Machine-learning estimates, not calculations

| Crystal | Symmetry | Case | Theory | Remark | Result |
|---|---|---|---|---|---|
| theta-Al2O3 | C2/m | Ga on Al's site next to interstitial Li | ML-estimated HSE06 | - | pair binding energy (> 0 is attractive) for (Ga_{Al}–Li_{i})^{•} formed from Ga_{Al}^{×} + Li_{i}^{•} 0.03 eV |
| monoclinic hafnium oxide | - | (Ti_{Hf} + Be_{Hf}) complex | ML-HSE06 | shallow levels aren't counted | donor level (+1/0) above Ev 0.66 eV |
| 3C-silicon carbide | F-43m | (V_{C} + Cl_{C}) complex | ML-HSE06 | - | pair binding energy (> 0 is attractive) for Fermi energy at the conduction band edge 1.94 eV |
| GeO2 | P42/mnm | As migration by the interstitial mechanism, rutile, charge +3 | ML-estimated r²SCAN | - | migration barrier 2.12 eV |
| monoclinic zirconia | - | (Co_{i} + Sn_{Zr}) complex | estimated HSE06 | - | pair binding energy (> 0 is attractive) for Fermi level at the host's own trapped hole's level 0.15 eV |
| wurtzite aluminum nitride | - | (Fe_{i} + As_{N}) complex | ML-predicted HSE06 | - | pair binding energy (> 0 is attractive) for neutral pair from neutral constituents 0.34 eV |
| silicon-I | - | (Li_{i} + N_{Si}) complex | ML-HSE06 | shallow levels aren't counted | donor level (+1/0) above Ev 0.01 eV |
| β-gallium oxide | C2/m | (Si_{Ga} + La_{Ga}) complex | ML-HSE06 | shallow levels aren't counted | double donor level (+2/+1) below Ec 3.85 eV |
| wurtzite GaN | P63mc | Zr on Ga's site next to interstitial Cr | ML-estimated HSE06 | - | pair binding energy (> 0 is attractive) for (Zr_{Ga}–Cr_{i})^{••} formed from Zr_{Ga}^{•} + Cr_{i}^{•} -0.22 eV |
| bixbyite indium oxide | Ia-3 | (W_{In} + Ti_{In}) complex | ML-estimated HSE06 | shallow levels aren't counted | transition level (+4/+3) above Ev 2.37 eV |
| α-quartz silica | P3_221 | (Be_{i} + As_{Si}) complex | estimated HSE06 | - | pair binding energy (> 0 is attractive) for Fermi energy at the valence band edge -2.18 eV |
| diamond-cubic carbon | Fd-3m | migration of the S_{C}–V_{C} pair, q=+2 | estimated r²SCAN | - | migration barrier 8.03 eV |